Surrogate-model predictions

Crystal	Functional	Remark	Work of separation [J/m²]
Cmcm YSi(010) on Pm-3m YbHg(110)	estimated r2SCAN+rVV10	-	1.69
P6/mmm ThIr5(0001) on F-43m CdTe(111)A	estimated r2SCAN+rVV10	this method failed a lab check: work of separation	2.16
Cmce CoGe2(201) on Cmcm Y3Ge4(001)	estimated r2SCAN+rVV10	-	2.21
Pnma SrH2(011) on P6_3/mmc MnTe(10-10)	estimated r2SCAN+rVV10	-	1.05
Fm-3m Co2MnGe(110) on P-3m1 CaI2(0001)	estimated r2SCAN+rVV10	this method failed a lab check: work of separation	0.36
P6/mmm SrPd5(10-10) on P-6m2 GaSe(0001)	estimated r2SCAN+rVV10	this method failed a lab check: work of separation	0.96
Pnnm Pd2B(101) on Pm-3m VTc(110)	estimated r2SCAN+rVV10	-	4.16
Pm-3m TmAu(110) on P213 RuGe(110)	estimated r2SCAN+rVV10	this method failed a lab check: work of separation	3.15